Formula; Space group; Case; Functional; Remark; Result
Pt2TiO6; P321, No. 150; -; ML-r2SCAN+U; -; predicted band gap Eg 1.2 eV
CsPdRhF6; P-43m; Rh on Cs's site; ML-HSE06; further charges may be stable; (0/-) level relative to the valence band maximum 2.4 eV
CaWB4 (20-21); P6/mmm, No. 191; -; ML-PBEsol; -; surface energy per unit area 2.2 J/m^2
CaV2Si2; I4/mmm, No. 139; -; ML-PBEsol; -; modulus of rigidity (G) 50 GPa